Predictions of a model fitted to DFT for real and hypothetical materials:

We ran ML-DFT-r2SCAN on LaMgRhSn<sub>2</sub> in Pm and found that its formation energy is -0.71 eV per atom. When Mn17Ni8O26 in P4332 is calculated with ML-r2SCAN+U, the formation energy is -1.72 eV per atom. When Sc<sub>5</sub>Co in Cmcm is calculated with ML-DFT-r2SCAN, the formation energy is -0.05 eV per atom. We ran ML-DFT-r2SCAN on Mg<sub>2</sub>RhPt<sub>3</sub>Sn<sub>4</sub> in P-4m2 and found that its formation energy is -0.52 eV per atom. When LaCuNb<sub>2</sub>O<sub>7</sub>Cl in Pbam is calculated with ML-r2SCANh, the formation energy is -2.74 eV per atom. When Bi<sub>6</sub>FeP<sub>2</sub>O<sub>14</sub>F<sub>2</sub> in C2/c is calculated with ML-r2SCAN+U+rVV10, the formation energy is -1.94 eV per atom. When Sr<sub>2</sub>Ca<sub>4</sub>MgOsO<sub>9</sub> in C222 is calculated with ML-DFT-r2SCAN, the formation energy is -2.75 eV per atom. When Zr<sub>3</sub>Ir<sub>3</sub>SiP<sub>2</sub> in P-62m is calculated with ML-DFT-PBEsol, the formation energy is -1.19 eV per atom. We ran ML-DFT-r2SCAN on Zr<sub>12</sub>Ni<sub>11</sub>B<sub>10</sub> in P-6m2 and found that its formation energy is -0.63 eV per atom. We ran ML-DFT-r2SCAN on Hf<sub>6</sub>Ti<sub>9</sub>V<sub>4</sub>Mo<sub>5</sub> in C2/c and found that its formation energy is -0.02 eV per atom. We ran ML-DFT-PBEsol on Be<sub>7</sub>In<sub>4</sub>B<sub>8</sub>Pt<sub>21</sub> in Pmm2 and found that its formation energy is -0.50 eV per atom. We ran ML-r2SCAN+rVV10 on Sr<sub>2</sub>ZnBiP in Cmc2<sub>1</sub> and found that its formation energy is -0.97 eV per atom. We ran ML-DFT-r2SCAN on Ba<sub>6</sub>RhZn<sub>2</sub> in P2<sub>1</sub>/c and found that its formation energy is -0.16 eV per atom. When Ti<sub>5</sub>ReC<sub>6</sub> in P-62m is calculated with ML-DFT-r2SCAN, the formation energy is -0.78 eV per atom. When SrY<sub>2</sub>F<sub>8</sub> in C2/m is calculated with ML-r2SCAN0, the formation energy is -3.92 eV per atom. When Ca3Pd4Si4 in Immm is calculated with ML-DFT-r2SCAN, the formation energy is -0.80 eV per atom. When ZrAs3Ir in P4/mmm is calculated with ML-r2SCAN+rVV10, the formation energy is -0.54 eV per atom. We ran ML-DFT-r2SCAN on AuGeNbO<sub>5</sub> in P3 and found that its formation energy is -1.81 eV per atom. When Cs<sub>2</sub>PtZnCd<sub>2</sub> in P-4m2 is calculated with ML-r2SCAN+rVV10, the formation energy is -0.16 eV per atom. When Mg<sub>5</sub>Ir in P2<sub>1</sub>/m is calculated with ML-DFT-r2SCAN, the formation energy is -0.19 eV per atom. We ran ML-DFT-r2SCAN on BaSrMg2S4 in Pmma and found that its formation energy is -2.01 eV per atom. When InZr<sub>2</sub>SiN<sub>5</sub> in P2<sub>1</sub>/m is calculated with ML-rev-vdW-DF2, the formation energy is -1.17 eV per atom. We ran ML-r2SCAN+rVV10 on Ta<sub>3</sub>Fe<sub>3</sub>Bi<sub>2</sub> in P2<sub>1</sub>/m and found that its formation energy is 0.09 eV per atom. We ran ML-r2SCAN+rVV10 on C<sub>8</sub>H<sub>6</sub>Zn<sub>2</sub>O<sub>6</sub>S<sub>3</sub> in P2<sub>1</sub>/m and found that its formation energy is -0.60 eV per atom.